{"compound": "RbLiGeO2", "space_group": "C2/m", "system": "at 300 K", "method": "ML-r2SCAN+U", "isotopically pure lattice thermal conductivity [W/(m K)]": 2.12}
{"compound": "Sc3Cu5Sb2Se10", "space_group": "P21", "system": "at 300 K", "method": "ML-r²SCAN", "isotopically pure lattice thermal conductivity [W/(m K)]": 0.89}
{"compound": "MnSb2Se4", "space_group": "C2/m", "system": "at 300 K", "method": "ML-r2SCAN+rVV10", "isotopically pure lattice thermal conductivity [W/(m K)]": 1.32}
{"compound": "monoclinic Cd3HgBi2Sb2O12", "space_group": "C2, no. 5", "system": "temperature: 300", "method": "ML-r²SCAN", "mean lattice thermal conductivity with one isotope of each element at 300 K by the Boltzmann equation in r2SCAN [W/(m K)]": 1.37}
{"compound": "monoclinic In5Sb3Se3", "space_group": "Cm, no. 8", "system": "temperature: 300", "method": "ML-r2SCAN+rVV10", "mean lattice thermal conductivity with one isotope of each element at 300 K by the Boltzmann equation in r2SCAN [W/(m K)]": 3.13}
{"compound": "tetragonal BaSrCaH2S2", "space_group": "I4mm, no. 107", "method": "ML-r²SCAN", "mean lattice thermal conductivity with one isotope of each element at 300 K by the Boltzmann equation in r2SCAN [W/(m K)]": 3.6}
{"compound": "monoclinic Li2AlO(BO3)", "space_group": "P21/c, no. 14", "system": "at a temperature of 300 K", "method": "ML-r²SCAN", "isotopically pure lattice thermal conductivity [W/(m K)]": 7.2}
{"compound": "Sr3Bi2Se6", "space_group": "P2/m", "system": "temperature: 300", "method": "ML-r²SCAN", "mean lattice thermal conductivity with one isotope of each element at 300 K by the Boltzmann equation in r2SCAN [W/(m K)]": 1.50}
{"compound": "Cs4CaSi3", "space_group": "P-43n", "system": "temperature: 300", "method": "ML-r²SCAN", "mean lattice thermal conductivity with one isotope of each element at 300 K by the Boltzmann equation in r2SCAN [W/(m K)]": 0.34}
{"compound": "tetragonal LiAlSnS4", "space_group": "I-4, no. 82", "method": "ML-r2SCAN+rVV10", "mean lattice thermal conductivity with one isotope of each element at 300 K by the Boltzmann equation in r2SCAN [W/(m K)]": 6.9}
{"compound": "monoclinic Sr2VSiSbO4", "space_group": "Cc, no. 9", "system": "at a temperature of 300 K", "method": "ML-r²SCAN", "isotopically pure lattice thermal conductivity [W/(m K)]": 1.97}
{"compound": "HoSnSe3", "space_group": "P-31m", "system": "at 300 K", "method": "ML-r2SCAN+rVV10", "isotopically pure lattice thermal conductivity [W/(m K)]": 2.90}
{"compound": "orthorhombic H23C24N3O8", "space_group": "Pmna, no. 53", "system": "at a temperature of 300 K", "method": "ML-r²SCAN", "isotopically pure lattice thermal conductivity [W/(m K)]": 1.57}
{"compound": "ZnIn2GeN4", "space_group": "Pnma", "method": "ML-r2SCAN+rVV10", "mean lattice thermal conductivity with one isotope of each element at 300 K by the Boltzmann equation in r2SCAN [W/(m K)]": 27.2}
{"compound": "rhombohedral LaGa3(BO3)4", "space_group": "R32, no. 155", "system": "at a temperature of 300 K", "method": "ML-r²SCAN", "isotopically pure lattice thermal conductivity [W/(m K)]": 5.0}
{"compound": "CdBe3O4", "space_group": "P-43m", "method": "ML-r2SCAN+rVV10", "mean lattice thermal conductivity with one isotope of each element at 300 K by the Boltzmann equation in r2SCAN [W/(m K)]": 20.5}
{"compound": "NaAsO2NH", "space_group": "P-1", "system": "at 300 K", "method": "ML-r²SCAN", "isotopically pure lattice thermal conductivity [W/(m K)]": 2.46}
{"compound": "tetragonal copper tungsten selenide", "space_group": "P-42m, no. 111", "system": "at a temperature of 300 K", "method": "ML-r2SCAN+rVV10", "isotopically pure lattice thermal conductivity [W/(m K)]": 4.9}
{"compound": "trigonal K2Mn(PO4)2", "space_group": "P-3, no. 147", "system": "at a temperature of 300 K", "method": "ML-r2SCAN+U", "isotopically pure lattice thermal conductivity [W/(m K)]": 2.33}
{"compound": "MgSnSb2", "space_group": "Pnnm", "system": "at 300 K", "method": "ML-r²SCAN", "isotopically pure lattice thermal conductivity [W/(m K)]": 3.4}
{"compound": "monoclinic Ag2InAlSe2S2", "space_group": "C2, no. 5", "system": "at a temperature of 300 K", "method": "ML-r²SCAN", "isotopically pure lattice thermal conductivity [W/(m K)]": 0.52}
{"compound": "In6NiTe2S12", "space_group": "Cmcm", "system": "at 300 K", "method": "ML-r2SCAN+rVV10", "isotopically pure lattice thermal conductivity [W/(m K)]": 1.73}
{"compound": "orthorhombic AmGaO3", "space_group": "Pnma, no. 62", "system": "at a temperature of 300 K", "method": "ML-r²SCAN", "isotopically pure lattice thermal conductivity [W/(m K)]": 5.6}
{"compound": "Tl7GaP8", "space_group": "F-43m", "method": "ML-r²SCAN", "mean lattice thermal conductivity with one isotope of each element at 300 K by the Boltzmann equation in r2SCAN [W/(m K)]": 8.3}
{"compound": "monoclinic SiAs2Se7", "space_group": "P2/c, no. 13", "system": "at a temperature of 300 K", "method": "ML-r2SCAN+rVV10", "isotopically pure lattice thermal conductivity [W/(m K)]": 0.62}
{"compound": "cubic BaLa4Lu2H8S6", "space_group": "Fd-3m, no. 227", "method": "ML-r2SCAN+rVV10", "mean lattice thermal conductivity with one isotope of each element at 300 K by the Boltzmann equation in r2SCAN [W/(m K)]": 5.6}
{"compound": "monoclinic Sm2OSe2", "space_group": "P21/c, no. 14", "system": "at a temperature of 300 K", "method": "ML-r²SCAN", "isotopically pure lattice thermal conductivity [W/(m K)]": 2.76}
{"compound": "orthorhombic Ba5Zn3Sn3Sb3P11", "space_group": "I212121, no. 24", "system": "at a temperature of 300 K", "method": "ML-r2SCAN+rVV10", "isotopically pure lattice thermal conductivity [W/(m K)]": 1.03}
{"compound": "orthorhombic Mg3Fe9Ge3Te4Se12", "space_group": "Amm2, no. 38", "system": "at a temperature of 300 K", "method": "ML-r2SCAN+rVV10", "isotopically pure lattice thermal conductivity [W/(m K)]": 2.29}
{"compound": "orthorhombic calcium diphosphate", "space_group": "Pnma, no. 62", "system": "at a temperature of 300 K", "method": "ML-r²SCAN", "isotopically pure lattice thermal conductivity [W/(m K)]": 1.82}
{"compound": "trigonal Zn5TeSe4", "space_group": "P3m1, no. 156", "system": "at a temperature of 300 K", "method": "ML-r2SCAN+rVV10", "isotopically pure lattice thermal conductivity [W/(m K)]": 11.1}
{"compound": "orthorhombic SnMg3O5", "space_group": "Cmcm, no. 63", "system": "at a temperature of 300 K", "method": "ML-r2SCAN+U", "isotopically pure lattice thermal conductivity [W/(m K)]": 7.2}